{"compound": "Mg6Mn45Ga6Si2W4", "space_group": "R-3m, No. 166", "method": "ML-r²SCAN", "estimated energy band gap [eV]": 0.00}